Surrogate-model predictions

With ML-HSE06, we obtain for the Na_Ga-Be_i complex in wurtzite GaN [P63mc] a charge-neutral pair binding energy of 7.76 eV.
With estimated HSE06, we obtain for a nearest-neighbor pair of Cl at a C site and Al substituting for C in 4H-SiC a binding energy (positive if they attract) (Fermi level at the valence band's top) of -0.71 eV.
Calculations on aluminum substituting for hafnium paired with substitutional barium on the hafnium sublattice in Hf0.5Zr0.5O2 in hafnia's polar orthorhombic form, with Hf and Zr in alternate (001) planes with ML-predicted HSE06 yield a binding energy (positive if they attract) (Al_Hf(-1) + Ba_Hf(-2) → Al_Hf–Ba_Hf(-3)) of 0.38 eV.
Calculations on the 1NN complex of Fe substituting for Hf with the Ca_Hf substitutional defect in polar orthorhombic HfO2 with ML-predicted HSE06 yield a fixed-charge binding energy for Ca_Hf(-2) + Fe_Hf(-2) → Ca_Hf–Fe_Hf(-4) of -0.54 eV.
Calculations on a complex of the N interstitial and a single Zn atom replacing Al at nearest-neighbour separation in α-Al2O3 with ML-estimated HSE06 yield a binding energy (positive if they attract) (Fermi level at the valence band's top) of 0.4 eV.
With ML-predicted HSE06, we obtain for a molybdenum atom occupying a gallium site paired with molybdenum replacing a gallium atom in β-Ga2O3 a complex binding energy for total charge 0 of 0.19 eV.
With ML-predicted HSE06, we obtain for C on the Ga site next to interstitial Cl in zinc-blende GaAs a binding energy (positive if they attract) (C_Ga(+1) + Cl_i(+1) → C_Ga–Cl_i(+2)) of 0.54 eV.
With ML-predicted HSE06, we obtain for a complex of gallium replacing a silicon atom and lanthanum on the silicon site in diamond cubic Si [Fd-3m] a binding energy for all-neutral constituents of 1.6 eV.
With estimated HSE06, we obtain for As on N's site next to Zn on Al's site in wurtzite AlN a pair binding energy (As_N(+3) + Zn_Al(+1) → As_N–Zn_Al(+4)) of 2.72 eV.
With surrogate HSE06, we obtain for a complex of a Sr_Zr substitution and interstitial sodium in monoclinic ZrO2 a pair binding energy at total charge +1 of 0.36 eV.
Calculations on one O atom in an interstitial position next to the C-on-O substitution in bixbyite In2O3 with estimated HSE06 yield a binding energy of the pair in charge state +5 of 2.35 eV.
Calculations on C on B's site next to In on B's site in hexagonal BN with surrogate HSE06 yield a binding energy for C_B(0) + In_B(-1) → C_B–In_B(-1) of 1.14 eV.